These calculated values have been blurred a little, so none is exact

Crystal; Space group; Case; Functional; Remark; Result
wurtzite AlN; -; Zn_Al substitutional defect as a nearest neighbour of Li occupying one Al site; approximate HSE06; -; pair binding energy at total charge 0 -0.04 eV
rhombohedral LaAlO3; -; Ca on La's site next to a vacancy of Al; approximate HSE06; -; binding energy for Ca_La(-1) + v_Al(-3) → Ca_La–v_Al(-4) -0.47 eV
HfZrO4; Pc; Al at a site normally held by Hf and interstitial H on neighbouring sites, an ordered alloy; approximate HSE06; -; binding energy for all-neutral constituents 5.19 eV
α-Al2O3; -; complex of a Zn_Al substitution and a V_O vacancy; approximate HSE06; -; Fermi-level-dependent binding energy at mid-gap 1.51 eV
diamond cubic Si; Fd-3m; nearest-neighbor pair of a H atom at an interstitial site and a H interstitial; approximate HSE06; -; binding energy of the neutral pair 1.98 eV
InGaZnO4; P2/m; nearest-neighbor pair of the zinc vacancy and aluminum replacing a gallium atom, an ordered alloy; approximate HSE06; "the host may rearrange around Al_Ga–v_Zn(0); Al_Ga–v_Zn can rearrange into a lower defect; the host may rearrange around v_Zn(0)"; neutral binding energy 0.21 eV
hexagonal La2O3; -; Sr at a site normally held by La and substitutional Sr on the La site side by side; approximate HSE06; the host may rearrange around Sr_La–Sr_La(0); binding energy for all-neutral constituents 1.68 eV
h-BN; -; C on B's site next to O on N's site; approximate HSE06; -; fixed-charge binding energy (q = -2) 2.31 eV
beta-Ga2O3; -; nearest-neighbour configuration of substitutional Hf on the Ga site and one Cl atom in place of a host O atom; approximate HSE06; -; E_B (neutral) -1.11 eV
hafnon, HfSiO4; -; Ti on the Hf site next to a vacancy on the O site; approximate HSE06; -; pair binding energy for a Fermi level at the valence band's top -0.06 eV
zinc-blende GaAs; F-43m; 1NN complex of Si substituting for Ga with a vacant Ga site; approximate HSE06; v_Ga can rearrange into a lower defect; fixed-charge binding energy (q = 0) 0.55 eV
wurtzite GaN; P63mc; F substituting for N and C on the N sublattice side by side; approximate HSE06; the host may rearrange around C_N(+3); binding energy (positive if they attract) (Fermi level at the valence band's top) 0.07 eV
quartz-type GeO2; -; Hf at a site normally held by Ge in the first coordination shell of interstitial H; approximate HSE06; -; energy lowering upon pairing, Hf_Ge(0) + H_i(+1) → Hf_Ge–H_i(+1) 0.47 eV
monoclinic ZrO2; -; Sc occupying one Zr site adjacent to the Nb_Zr substitutional defect; approximate HSE06; -; fixed-charge binding energy (q = +1) 0.33 eV
zircon, ZrSiO4; -; Si vacancy in the first coordination shell of P occupying one Si site; approximate HSE06; "P_Si–v_Si can rearrange into a lower defect; the host may rearrange around v_Si(-1); v_Si can rearrange into a lower defect"; binding energy associated with P_Si(+1) + v_Si(-1) → P_Si–v_Si(0) 0.23 eV
bixbyite In2O3; Ia-3; Ge on In's site next to Hf on In's site; approximate HSE06; -; pair binding energy for a Fermi level at mid-gap -0.45 eV